## amorphous Si65B27Zr5P3 oxide
ML-r²SCAN+rVV10 results
remark: a learned potential made the glass
formation energy E_f: -2.9 eV/atom

## amorphous Pd79Si15Al6 oxide
ML-r²SCAN+rVV10 results
remark: a learned potential made the glass
formation energy E_f: -1.4 eV/atom

## amorphous Ga20.4In12.8Al6.8O60
ML-r²SCAN+rVV10 results
remark: a learned potential made the glass
formation energy E_f: -2.1 eV/atom

## amorphous LuH (atomic ratio Lu:H = 69:31, 1.766 g/cm3)
ML-r²SCAN+rVV10 results
remark: a learned potential made the glass
formation energy E_f: -0.4 eV/atom

## amorphous Hf46Ti35Ta19 oxide
ML-r²SCAN+rVV10 results
remark: a learned potential made the glass
formation energy E_f: -3.4 eV/atom

## amorphous Ti–Si–Al–O–N (26.6 at.% Ti, 6.8 at.% Si, 2.5 at.% Al, 51.3 at.% O and 12.8 at.% N)
ML-r²SCAN+rVV10 results
remark: a learned potential made the glass
formation energy E_f: -2.8 eV/atom

## amorphous Zn46Sn34In20 oxide
ML-r²SCAN+rVV10 results
remark: a learned potential made the glass
formation energy E_f: -1.7 eV/atom

## amorphous Ca32In14.4O53.6
ML-r²SCAN+rVV10 results
remark: a learned potential made the glass
formation energy E_f: -2.6 eV/atom

## amorphous Si82W18 oxide
ML-r²SCAN+rVV10 results
remark: a learned potential made the glass
formation energy E_f: -2.8 eV/atom

## amorphous Bi28.2Zr8.5Ca1.9O61.3
ML-r²SCAN+rVV10 results
remark: a learned potential made the glass
formation energy E_f: -2.0 eV/atom

## amorphous B16.9La11.8P8.1O63.2
ML-r²SCAN+rVV10 results
remark: a learned potential made the glass
formation energy E_f: -3.0 eV/atom

## amorphous SbTeSe (atomic ratio Sb:Te:Se = 23:70:7)
ML-r²SCAN+rVV10 results
remark: a learned potential made the glass
formation energy E_f: 0.0 eV/atom

## a-Si–Sb–Te (44 at.% Si, 31 at.% Sb and 25 at.% Te)
ML-r²SCAN+rVV10 results
remark: a learned potential made the glass
formation energy E_f: 0.1 eV/atom

## amorphous Al17.7Zn11.6Sn10.8O59.8
ML-r²SCAN+rVV10 results
remark: a learned potential made the glass
formation energy E_f: -2.3 eV/atom

## amorphous Zr17.4Si12.3B4.4O65.9
ML-r²SCAN+rVV10 results
remark: a learned potential made the glass
formation energy E_f: -3.2 eV/atom

## amorphous SbPS (atomic ratio Sb:P:S = 6:18:76)
ML-r²SCAN+rVV10 results
remark: a learned potential made the glass
formation energy E_f: -0.1 eV/atom

## amorphous Si51Hf49 oxynitride with 12% N
ML-r²SCAN+rVV10 results
remark: a learned potential made the glass
formation energy E_f: -3.0 eV/atom

## amorphous Ge30Te48In22
ML-r²SCAN+rVV10 results
remark: a learned potential made the glass
formation energy E_f: -0.1 eV/atom

## amorphous SiTeS (atomic ratio Si:Te:S = 43:28:29)
ML-r²SCAN+rVV10 results
remark: a learned potential made the glass
formation energy E_f: -0.2 eV/atom

## amorphous GeSeS (atomic ratio Ge:Se:S = 27:33:40)
ML-r²SCAN+rVV10 results
remark: a learned potential made the glass
formation energy E_f: -0.2 eV/atom

## amorphous PS (atomic ratio P:S = 36:64)
ML-r²SCAN+rVV10 results
remark: a learned potential made the glass
formation energy E_f: -0.1 eV/atom

## amorphous FeNiZr (atomic ratio Fe:Ni:Zr = 53:36:11)
ML-r2SCAN meta-GGA results
remark: a learned potential made the glass
formation energy E_f: 0.0 eV/atom

## amorphous Si61In39 oxynitride with 38% N
ML-r²SCAN+rVV10 results
remark: a learned potential made the glass
formation energy E_f: -1.8 eV/atom

## amorphous Al–Si–Y–O–N (33.2 at.% Al, 9 at.% Si, 2.7 at.% Y, 22.1 at.% O and 33.1 at.% N)
ML-r²SCAN+rVV10 results
remark: a learned potential made the glass
formation energy E_f: -2.0 eV/atom

## amorphous Si17.1Y14.3Zr4.3O64.3
ML-r²SCAN+rVV10 results
remark: a learned potential made the glass
formation energy E_f: -3.4 eV/atom

## amorphous MgTeSe (atomic ratio Mg:Te:Se = 31:33:36)
ML-r²SCAN+rVV10 results
remark: a learned potential made the glass
formation energy E_f: -0.6 eV/atom

## amorphous MoFeP (atomic ratio Mo:Fe:P = 74:20:6)
ML-r2SCAN meta-GGA results
remark: a learned potential made the glass
formation energy E_f: 0.2 eV/atom

## amorphous Si–B–O–N (31.1 at.% Si, 8.8 at.% B, 30.1 at.% O and 30.1 at.% N)
ML-r²SCAN+rVV10 results
remark: a learned potential made the glass
formation energy E_f: -1.8 eV/atom

## amorphous AgGaSe (atomic ratio Ag:Ga:Se = 8:6:86)
ML-r²SCAN+rVV10 results
remark: a learned potential made the glass
formation energy E_f: 0.0 eV/atom

## amorphous BC:H (64 at.% B, 31 at.% C and 5 at.% H, 2.197 g/cm3)
ML-r²SCAN+rVV10 results
remark: a learned potential made the glass
formation energy E_f: 0.3 eV/atom

## amorphous Nb20.54La10.11Ti0.95O68.4
ML-r²SCAN+rVV10 results
remark: a learned potential made the glass
formation energy E_f: -3.2 eV/atom

## amorphous Si–B–Y–O–N (32.4 at.% Si, 4.9 at.% B, 3.7 at.% Y, 21.8 at.% O and 37.2 at.% N)
ML-r²SCAN+rVV10 results
remark: a learned potential made the glass
formation energy E_f: -1.7 eV/atom